Predictions of a model fitted to DFT for materials that may not exist (not calculations)

[ML-HSE06 hybrid DFT] Ra4CaTiNb2O12 in Fd-3m, cubic: predicted energy band gap = 4.0 eV
[ML-r²SCAN+rVV10] C16H8F3NSi3 in Fmm2, orthorhombic: hole effective mass = 3 m₀
[ML-HSE06 hybrid DFT] a-Ga11As26Te51Se12 (remark: a learned potential made the glass): predicted bandgap without tail states = 1.4 eV
[ML-r2SCAN meta-GGA] CuBSe2(001) surface in C222, orthorhombic: ionization potential (IP) = 5.1 eV